Properties predicted by machine learning for known or invented materials:

- (Mo,Ga)Ox-inserted amorphous SiO2/HfO2 (inserted cations: 75% Mo, 25% Ga): ML-DFT (r2SCAN) (remark: a learned potential made the glass; this method failed a lab check; the HfO2 is largely crystalline) threshold shift -0.11 V
- amorphous SiO2/HfO2 with an oxide layer of 75% Nb and 25% Sn: ML-DFT (r2SCAN) (remark: a learned potential made the glass; this method failed a lab check; the HfO2 is largely crystalline) threshold shift -0.22 V
- (Al,Tc)Ox-inserted amorphous SiO2/HfO2 (inserted cations: 75% Al, 25% Tc): ML-DFT (r2SCAN) (remark: a learned potential made the glass; this method failed a lab check; the HfO2 is largely crystalline) threshold shift 0.04 V
- (Al,Rb)Ox-inserted amorphous SiO2/HfO2 (inserted cations: 75% Al, 25% Rb): ML-DFT (r2SCAN) (remark: a learned potential made the glass; this method failed a lab check; the HfO2 is largely crystalline) threshold shift -0.57 V
- (Nb,Ge)Ox-inserted amorphous SiO2/HfO2 (inserted cations: 75% Nb, 25% Ge): ML-DFT (r2SCAN) (remark: a learned potential made the glass; this method failed a lab check; the HfO2 is largely crystalline) threshold shift -0.19 V
- (Hf,La)Ox-inserted amorphous SiO2/HfO2 (inserted cations: 75% Hf, 25% La): ML-DFT (r2SCAN) (remark: a learned potential made the glass; this method failed a lab check; the HfO2 is largely crystalline) threshold shift -0.30 V
- (Gd,Tl)Ox-inserted amorphous SiO2/HfO2 (inserted cations: 75% Gd, 25% Tl): ML-DFT (r2SCAN) (remark: a learned potential made the glass; this method failed a lab check; the HfO2 is largely crystalline) threshold shift -0.64 V
- amorphous SiO2/HfO2 with an oxide layer of 75% La and 25% Be: ML-DFT (r2SCAN) (remark: a learned potential made the glass; this method failed a lab check; the HfO2 is largely crystalline) threshold shift -0.51 V
- (In,Tc)Ox-inserted amorphous SiO2/HfO2 (inserted cations: 75% In, 25% Tc): ML-DFT (r2SCAN) (remark: a learned potential made the glass; this method failed a lab check; the HfO2 is largely crystalline) threshold shift -0.16 V
- (Pr,Ta)Ox-inserted amorphous SiO2/HfO2 (inserted cations: 75% Pr, 25% Ta): ML-DFT (r2SCAN) (remark: a learned potential made the glass; this method failed a lab check; the HfO2 is largely crystalline) threshold shift -0.45 V
- SiO2/HfO2 (amorphous, oxide dipole layer with Ba/La = 50/50, Ba + La dose: 3.6×10¹⁴ atoms/cm²): ML-DFT (r2SCAN) (remark: a learned potential made the glass; this method failed a lab check; the HfO2 is largely crystalline) threshold shift -1.06 V